Approximate values from a learned model (not simulated directly):

| Compound | Space group | System | Method | Remark | Result |
|---|---|---|---|---|---|
| non-crystalline In24Al8.4Ga7.6O60 | - | - | ML-r²SCAN | a learned potential made the glass | static dielectric constant 13.7 |
| amorphous SiO2–HfO2 dielectric stack incorporating a layer of Ra–Y–O with cation fractions of 50% Ra and 50% Y | - | - | ML-r²SCAN | a learned potential made the glass; this method failed a lab check; the HfO2 is largely crystalline | threshold shift -0.802 V |
| CaBe5P4 | P21/c | (010) surface | ML-r²SCAN | - | ionization energy 4.43 eV |
| Pd5SnSe2 | I4/mmm | - | ML-r²SCAN | - | plasma frequency 2.95 eV |
| Fm-3m Ag(100)/Im-3m Cr(100) interface | - | - | ML-r²SCAN+rVV10 | this method failed a lab check | work of separation 2.25 J/m² |
| monoclinic AlGaRu2O7 (11-1) surface | P2/c, No. 13 | - | ML-r²SCAN+U | - | surface energy 1.50 J/m2 |
| rhombohedral Po3TiSn4O12 | R3m, No. 160 | - | ML-HSE | - | static permittivity 29.7 |
| YAu2Si2 | I4/mmm | - | ML-r²SCAN | - | bulk modulus 126 GPa |
| monoclinic K2CeW3O12 | P21/m, No. 11 | - | ML-r²SCAN | - | predicted band gap 2.16 eV |
| film of Pbam Y4C5(010) on R-3c NdAlO3(11-20), lattice match 3 | - | - | ML-r²SCAN+rVV10 with HSE06 band edges | this method failed a lab check; 4f levels left out | electron barrier 1.24 eV |
| monoclinic CuCo2Mn4O12 | C2, No. 5 | - | ML-r²SCAN+U+rVV10 | - | hole mass 5.2 m_e |
| monoclinic YBiHf2O7 (010) surface | Cc, No. 9 | from the bulk band edges | ML-HSE | - | ionization energy 6.92 eV |
| BeCl2 | I41/acd | - | ML-r²SCAN | - | predicted band gap 6.83 eV |
| CaLaPdGa | F-43m | - | ML-r²SCAN | - | plasma frequency 4.22 eV |
| Y3Au2Al7 | Cmmm | - | ML-r²SCAN | - | shear modulus 54 GPa |
| non-crystalline La19.6Si14.8Al2.6O63 | - | - | ML-r²SCAN | a learned potential made the glass | formation energy -3.42 eV/atom |
| monoclinic BaCeMnCrO6 | Pc, No. 7 | - | ML-r²SCAN+U | - | predicted band gap 0.57 eV |
| trigonal Ca5Co4Cu6Se3O | P-3m1, No. 164 | - | ML-r²SCAN | - | shear modulus 38.9 GPa |
| tetragonal Sr2ZnIrO6 | I4/m, No. 87 | - | ML-HSE | - | electronic permittivity 5.58 |
| CsNaMnTe2 | I-4m2 | (100) surface | ML-r²SCAN | - | ionization energy 4.40 eV |
| non-crystalline Si16.7Sc10.6Al8.4Y2.3O55.2N6.8 | - | - | ML-HSE | a learned potential made the glass | predicted gap with tail states 4.75 eV |
| monoclinic BaY2Te4 | P2/m, No. 10 | - | ML-r²SCAN+rVV10 | - | mean electron mass 0.40 m_e |
| InAs(001) with an Ir overlayer | - | - | ML-r²SCAN | - | interface energy 1.09 J/m² |
| Ta2Co2AlSb | I-42d | - | ML-r²SCAN | without LO-TO splitting | top optical phonon 365 cm-1 |
| orthorhombic LaPtAs (210) surface | Pnma, No. 62 | - | ML-r²SCAN+rVV10 | - | work function 3.32 eV |
| P63mc CdS(11-20) on Cmcm InI(010) | - | - | ML-r²SCAN+rVV10 with HSE06 band edges | - | valence offset (film less substrate) -1.46 eV |
| amorphous Si49Pd39Mg12 oxide | - | - | ML-r²SCAN | a learned potential made the glass | static dielectric constant 7.8 |
| Ca | Im-3m | dilute Ti solute | ML-r²SCAN | - | heat of solution from its element 1.17 eV |
| rhombohedral Na3BiSe3 | R3c, No. 161 | point defect Na_Se | ML-r²SCAN with HSE06 band edges | further charges may be stable | transition level above valence band (+1/0) 1.64 eV |
| triclinic C8H8N6O3 | P-1, No. 2 | neutral point defect V_H, hydrogen chemical potential at its upper limit | ML-r²SCAN | - | defect formation energy 2.08 eV |
| tetragonal TaNbPdPt | P4mm, No. 99 | Pt vacancy (V_Pt) diffusion, path: the easiest | ML-r²SCAN on a learned potential's paths | - | migration barrier 1.88 eV |
| I-42m Zr3GeO8(101) on Fd-3m PdFe2O4(100) | - | - | ML-r²SCAN+rVV10 with HSE06 band edges | - | valence offset (film less substrate) -1.57 eV |